compound & symmetry & system & method & remark & result \\
\hline
Ca$_4$C$_3$ & P2/m & (001) face & ML-r2SCAN meta-GGA & - & γ$_{surf}$ 0.53 J/m² \\
K$_{12}$Hg$_{12}$Ir$_8$O$_{33}$ & Cmcm & - & ML-r2SCAN meta-GGA & - & predicted band gap 0.05 eV \\
monoclinic HfO$_2$ (11$\bar{1}$) covered by tetragonal TaMoN (001) & - & - & ML-r2SCAN+rVV10 with HSE06 band edges & this method failed a lab check & n-type barrier height 1.20 eV \\
amorphous Ti$_{0.57}$Ta$_{0.43}$O$_x$N$_y$ (N/(N+O) = 0.21) & - & - & ML-HSE06 hybrid DFT & a learned potential made the glass & predicted bandgap with tail states 3.15 eV \\
Re (0001) bonded to Li$_2$SiO$_3$ (100) & - & - & ML-r2SCAN+rVV10 & this method failed a lab check & work of separation (WoS) 0.60 J/m² \\
BiSn$_4$PTe$_4$ & I4 & - & ML-r2SCAN and r2SCAN+rVV10 & - & high-frequency dielectric constant 31.7 \\
PbGeSnS4 & P21/m & As on Ge's site, in the growth that favours it most & ML-r2SCAN+rVV10 with HSE06 band edges & further charges may be stable & formation energy for E$_F$ in the middle of the band gap 0.62 eV \\
CaSnO3/YAl0.5Sc0.5O3 on Sr0.5Ca0.5HfO3(001) & - & - & an ML model of a dielectric-dependent hybrid + spin-orbit coupling & this method failed a lab check & conduction band step from CaSnO$_3$ to YAl$_{0.5}$Sc$_{0.5}$O$_3$ 2.60 eV \\
HfRh3 on Ga2AsSb(110) & - & - & ML-r2SCAN with HSE06 band edges & this method failed a lab check & n-type barrier height 0.18 eV \\
Ti (0001) bonded to Ta$_2$O$_5$ (100) & - & - & ML-r2SCAN+rVV10 with HSE06 band edges & - & n-type barrier height 0.77 eV \\
monolayer PdSe2 on HfSiS & - & - & ML-r2SCAN+rVV10 with HSE06 band edges & this method failed a lab check & n-type barrier height 1.02 eV \\
RuO$_2$ (110)–ZrSe$_2$ monolayer interface & - & - & ML-r2SCAN+rVV10 with HSE06 band edges & this method failed a lab check & n-type barrier height 0.57 eV \\
Fm-3m TaN(100) on F-43m GaN(110) & - & - & ML-r2SCAN+rVV10 & this method failed a lab check & work of interfacial separation 2.33 J/m² \\
cubic GaAs (110) covered by hexagonal LaZn$_5$ (10$\bar{1}$0) & - & - & ML-r2SCAN+rVV10 with HSE06 band edges & this method failed a lab check & n-type barrier height 0.68 eV \\
La8AgAl2 & Immm & - & ML-r2SCAN meta-GGA & - & formation enthalpy -0.17 eV/atom \\
Ba$_3$SrSi$_8$O$_8$N$_8$ & P1 & - & ML-HSE06 hybrid DFT & - & high-frequency dielectric constant 3.32 \\